CdGeAs2(101)/Na2HgO2(001) / ML-r²SCAN+rVV10 with HSE06 band edges / valence band offset Ev(CdGeAs2) − Ev(Na2HgO2): 0.95 eV
InN(10-10)/Bi2MoO6(110) / ML-r²SCAN+rVV10 with HSE06 band edges / valence band offset Ev(InN) − Ev(Bi2MoO6): 1.18 eV
PbS(100)/Zr3GeO8(101) / ML-r²SCAN+rVV10 with HSE06 band edges / valence band offset Ev(PbS) − Ev(Zr3GeO8): 3.14 eV
F-43m SiGe(110) on R-3m LaCuO2(01-12) / ML-r²SCAN+rVV10 with HSE06 band edges / valence band offset Ev(SiGe) − Ev(LaCuO2): 2.12 eV
SrN6(001)/CuGaSe2(101) / ML-r²SCAN+rVV10 with HSE06 band edges / valence band offset Ev(SrN6) − Ev(CuGaSe2): -2.35 eV
AlF3(11-20)/AlGaAs2(100) [zincblende (110)] / ML-r²SCAN+rVV10 with HSE06 band edges / valence band offset Ev(AlF3) − Ev(AlGaAs2): -7.20 eV
P42/ncm AuBr(001) on Fm-3m AgCl(110), fit 3 / ML-r²SCAN+rVV10 with HSE06 band edges / valence band offset Ev(AuBr) − Ev(AgCl): 0.30 eV
F-43m AlAs(110) on P21/c SrBiO3(010), fit 2 / ML-r²SCAN+rVV10 with HSE06 band edges / valence band offset Ev(AlAs) − Ev(SrBiO3): 0.27 eV
perovskite CaSnO3(010)/BaSnO3(100) / ML-r²SCAN+rVV10 with HSE06 band edges / valence band offset Ev(CaSnO3) − Ev(BaSnO3): -0.18 eV
CaPtO3(010)/Bi2MoO6(100), coincidence cell 2 / ML-r²SCAN+rVV10 with HSE06 band edges / valence band offset Ev(CaPtO3) − Ev(Bi2MoO6): 0.87 eV
BaTe2(101)/Ge(110) / ML-r²SCAN+rVV10 with HSE06 band edges / valence band offset Ev(BaTe2) − Ev(Ge): -0.49 eV
Sm2O2S(01-11)/cubic LaAlO3(110) / ML-r²SCAN+rVV10 with HSE06 band edges (remark: 4f levels left out) / valence band offset Ev(Sm2O2S) − Ev(LaAlO3): 1.30 eV
ZnAl2O4(100)/RbN3(001) / ML-r²SCAN+rVV10 with HSE06 band edges / valence band offset Ev(ZnAl2O4) − Ev(RbN3): -1.45 eV
hexagonal CdSe(10-10)/CaMoO4(112) / ML-r²SCAN+rVV10 with HSE06 band edges / valence band offset Ev(CdSe) − Ev(CaMoO4): 2.69 eV
Sr4P2O(101)/TiCoSb(110) / ML-r²SCAN+rVV10 with HSE06 band edges / valence band offset Ev(Sr4P2O) − Ev(TiCoSb): -0.61 eV
SrBi2Ta2O9(100)/InP(110) / ML-r²SCAN+rVV10 with HSE06 band edges / valence band offset Ev(SrBi2Ta2O9) − Ev(InP): -2.28 eV
RbSmSe2(0001)/BiAsO4(11-1) (C2/c) / ML-r²SCAN+rVV10 with HSE06 band edges (remark: 4f levels left out) / valence band offset Ev(RbSmSe2) − Ev(BiAsO4): 2.73 eV
KI(100)/AlInP2(112) [zincblende (110)] / ML-r²SCAN+rVV10 with HSE06 band edges / valence band offset Ev(KI) − Ev(AlInP2): -1.15 eV
ilmenite-type CaSnO3(01-12)/BaMg2Bi2(0001) / ML-r²SCAN+rVV10 with HSE06 band edges / valence band offset Ev(CaSnO3) − Ev(BaMg2Bi2): -4.17 eV
Fm-3m NaCl(100) on R-3m CdCl2(0001) / ML-r²SCAN+rVV10 with HSE06 band edges / valence band offset Ev(NaCl) − Ev(CdCl2): 1.30 eV
SnTe(100)/MgO(100) / ML-r²SCAN+rVV10 with HSE06 band edges / valence band offset Ev(SnTe) − Ev(MgO): 2.32 eV
SnS2(0001)/SrPo(100) / ML-r²SCAN+rVV10 with HSE06 band edges / valence band offset Ev(SnS2) − Ev(SrPo): -2.35 eV
F-43m CdSe(110) on Pnma YScO3(001) / ML-r²SCAN+rVV10 with HSE06 band edges / valence band offset Ev(CdSe) − Ev(YScO3): 1.09 eV
GaAs(100)/Cu2HgSiTe4(110) / ML-r²SCAN+rVV10 with HSE06 band edges / valence band offset Ev(GaAs) − Ev(Cu2HgSiTe4): 0.12 eV